ML-r²SCAN+rVV10 with HSE06 band edges gives La replacing Ba in BaTe2F10 (C2/c) (in the growth that favours it most) (remark: further charges may be stable) a formation energy in the 0 charge state with the Fermi level at the valence band maximum of 2.03 eV.
ML-r²SCAN with HSE06 band edges gives a Mg-site vacancy in MgGe7 (Imma) (in the growth that favours it most) (remark: further charges may be stable) a formation energy in the 0 charge state with the Fermi level at the valence band maximum of 1.40 eV.
ML-r²SCAN+rVV10 with HSE06 band edges gives F replacing Te in AgCuAl2Te4 (I-4) (in the growth that favours it most) (remark: further charges may be stable) a formation energy in the 0 charge state with the Fermi level at the valence band maximum of 2.97 eV.
ML-r²SCAN+rVV10 with HSE06 band edges gives N replacing Se in ordered BeSe0.75S0.25 (Pmn2_1) (in the growth that favours it most) (remark: further charges may be stable) a formation energy in the 0 charge state with the Fermi level at the valence band maximum of 2.75 eV.
ML-r²SCAN with HSE06 band edges predicts that O replacing As in Al6As (R-3m) (in the growth that favours it most) (remark: further charges may be stable) has a formation energy in the 0 charge state with the Fermi level at the valence band maximum of 2.45 eV.
ML-r²SCAN+rVV10 with HSE06 band edges gives a Cu-on-Ga antisite defect in CuGa5Te8 (C2) (in the growth that favours it most) (remark: further charges may be stable) a formation energy in the 0 charge state with the Fermi level at the valence band maximum of 0.79 eV.
ML-r²SCAN with HSE06 band edges gives a N-site vacancy in Sr2SbO3N (Pnma) (in the growth that favours it most) (remark: further charges may be stable) a formation energy in the 0 charge state with the Fermi level at the valence band maximum of 2.12 eV.
ML-r²SCAN with HSE06 band edges gives In replacing Ge in ordered Ge0.1875Si0.8125 (P1) (in the growth that favours it most) (remark: further charges may be stable) a formation energy in the 0 charge state with the Fermi level at the valence band maximum of 1.59 eV.
ML-r²SCAN with HSE06 band edges predicts that a Fe-site vacancy in Fe2Hf2O7 (C2/m) (in the growth that favours it most) (remark: further charges may be stable) has a formation energy in the 0 charge state with the Fermi level at the valence band maximum of 3.95 eV.
ML-r²SCAN with HSE06 band edges predicts that Zr replacing Tb in Tb2Ti2O5S2 (I4/mmm) (in the growth that favours it most) (remark: further charges may be stable) has a formation energy in the 0 charge state with the Fermi level at the valence band maximum of 0.57 eV.
ML-r²SCAN with HSE06 band edges predicts that I replacing Te in ordered Zn0.25Mg0.75Te (P-43m) (in the growth that favours it most) (remark: further charges may be stable) has a formation energy in the 0 charge state with the Fermi level at the valence band maximum of 1.79 eV.
ML-r²SCAN+rVV10 with HSE06 band edges predicts that Al replacing Zn in ordered Cd0.5Zn0.5Te (Cm) (in the growth that favours it most) (remark: further charges may be stable) has a formation energy in the 0 charge state with the Fermi level at the valence band maximum of 1.02 eV.
ML-r²SCAN+rVV10 with HSE06 band edges gives N replacing Se in Nb2Se9 (P-1) (in the growth that favours it most) (remark: further charges may be stable) a formation energy in the 0 charge state with the Fermi level at the valence band maximum of 2.81 eV.
ML-r²SCAN with HSE06 band edges gives O replacing Se in Ag3PSe4 (Pmn2_1) (in the growth that favours it most) (remark: further charges may be stable) a formation energy in the 0 charge state with the Fermi level at the valence band maximum of 0.55 eV.
ML-r²SCAN with HSE06 band edges gives Al on Si's site in Fe2TiSi (Fm-3m) (in the growth that favours it most) (remark: further charges may be stable) a formation energy in the 0 charge state with the Fermi level at the valence band maximum of 0.57 eV.
ML-r²SCAN with HSE06 band edges gives interstitial N in Y2ThGeON4 (P2_1) (in the growth that favours it most) (remark: further charges may be stable) a formation energy in the 0 charge state with the Fermi level at the valence band maximum of 3.39 eV.
ML-r²SCAN with HSE06 band edges gives interstitial H in Mg8B5N10I (Imma) (in the growth that favours it most) (remark: further charges may be stable) a formation energy in the 0 charge state with the Fermi level at the valence band maximum of 2.36 eV.
ML-r²SCAN+rVV10 with HSE06 band edges predicts that Mg on Y's site in Y2Se3 (Fddd) (in the growth that favours it most) (remark: further charges may be stable) has a formation energy in the 0 charge state with the Fermi level at the valence band maximum of 1.29 eV.
ML-r²SCAN with HSE06 band edges gives As vacancy in CaAs2O6 (C2/c) (in the growth that favours it most) (remark: further charges may be stable) a formation energy in the 0 charge state with the Fermi level at the valence band maximum of 5.54 eV.
ML-r²SCAN with HSE06 band edges gives a Cd-on-Sb antisite defect in Cu6Cd3Sb4S12 (R3) (in the growth that favours it most) (remark: further charges may be stable) a formation energy in the 0 charge state with the Fermi level at the valence band maximum of 1.25 eV.
ML-r²SCAN with HSE06 band edges gives a Li interstitial defect in dicalcium silicide (Pnma) (in the growth that favours it most) (remark: further charges may be stable) a formation energy in the 0 charge state with the Fermi level at the valence band maximum of 1.05 eV.
ML-r²SCAN with HSE06 band edges predicts that Cu vacancy in Cu2GaAlS4 (I-4) (in the growth that favours it most) (remark: further charges may be stable) has a formation energy in the 0 charge state with the Fermi level at the valence band maximum of 0.77 eV.
ML-r²SCAN+rVV10 with HSE06 band edges predicts that N replacing Se in Cd2ZnTe2Se (Cmc2_1) (in the growth that favours it most) (remark: further charges may be stable) has a formation energy in the 0 charge state with the Fermi level at the valence band maximum of 2.96 eV.
ML-r²SCAN+rVV10 with HSE06 band edges predicts that C replacing Sb in Ag3SbSe4 (Pmn2_1) (in the growth that favours it most) (remark: further charges may be stable) has a formation energy in the 0 charge state with the Fermi level at the valence band maximum of 2.76 eV.